Zn(0001) on a TiO2(101) (anatase type) substrate; ML-r²SCAN+rVV10 (remark: this method failed a lab check); W_sep 0.5 J m-2